Surrogate-model predictions

{"compound": "Fm-3m Ir(100) on Fm-3m Co2FeGa(100)", "method": "surrogate r²SCAN+rVV10", "interfacial work of separation [J m-2]": 5.99}
{"compound": "I4/mmm Hf3Te2(001) on Fm-3m K2Se(110)", "method": "surrogate r²SCAN+rVV10", "remark": "this method failed a lab check: work of separation", "interfacial work of separation [J m-2]": 0.27}
{"compound": "Pnma LaRhO3(100) on Fddd BaAu2P4(001)", "method": "surrogate r²SCAN+rVV10", "interfacial work of separation [J m-2]": 1.74}
{"compound": "hexagonal Be (10-10) on an α-MoB (001) substrate", "method": "surrogate r²SCAN+rVV10", "interfacial work of separation [J m-2]": 3.83}